Rough figures, taken from calculations and perturbed at random.

For the conduction offset (film less substrate) for zircon-type NbBO4(100) grown on cubic ZrO2(111), the approximate r²SCAN+rVV10 with HSE06 band edges value is -1.42 eV.
The predicted conduction offset (film less substrate) for orthorhombic BaMgF4(010) grown on cubic antiperovskite Sr3BiN(110), using approximate r²SCAN+rVV10 with HSE06 band edges, is 0.91 eV.
The table lists the approximate r²SCAN+rVV10 with HSE06 band edges conduction offset (film less substrate) for orthorhombic Ba2PdF6(100) grown on tetragonal CdZnTe2(001) [zincblende (100)] as about -0.8 eV.
System: SiC(110) (F-43m) grown on cubic Rb2S(110); functional: approximate r²SCAN+rVV10 with HSE06 band edges; conduction offset (film less substrate): about -0.59 eV.
For monoclinic Cu2SiS3(010) grown on CaF2-type UN2(110), approximate r²SCAN+rVV10 with HSE06 band edges gives the conduction offset (film less substrate) as about 1.02 eV.
As for stannite-type Ag2ZnSnS4(103) grown on tetragonal BaAl2Te4(100), the conduction offset (film less substrate) with approximate r²SCAN+rVV10 with HSE06 band edges comes out at -0.3 eV.
The approximate r²SCAN+rVV10 with HSE06 band edges result for the conduction offset (film less substrate) of I-42d CuInS2(101) on I-42d SiO2(110) is -3.19 eV.
For monoclinic ScNbO4(110) grown on cubic ZrO2(110), approximate r²SCAN+rVV10 with HSE06 band edges gives the conduction offset (film less substrate) as -0.1 eV.
Approximate r²SCAN+rVV10 with HSE06 band edges | I-42d SiO2(100) on Cmcm CaPtO3(010) | conduction offset (film less substrate) | 3.9 eV
In approximate r²SCAN+rVV10 with HSE06 band edges, the conduction offset (film less substrate) associated with rhombohedral BaGeF6(11-20) grown on trigonal Ge2As2Te5(0001) is 2.48 eV.
For P63/mmc InSe(0001) on P63mc CdS(10-10), the conduction offset (film less substrate) expected from approximate r²SCAN+rVV10 with HSE06 band edges is -0.27 eV.
